Estimated by a model fitted to DFT

When Ta₂Te₃(201̄) with a ScSi(111) overlayer is calculated with surrogate r2SCAN+rVV10, the work of interfacial separation is 0.8 J m-2. When Y(0001) on Ta-ended TaN(0001) (tungsten carbide structure) is calculated with surrogate r2SCAN+rVV10 (remark: this method has passed no lab check, and failed one on pairs that react), the work of separation (WoS) is 3.5 J m-2.